ML-RPBE predicts that the (021) surface of Dy3Pt3Cu (Cmcm) has a RPBE adsorption energy of N of -0.31 eV.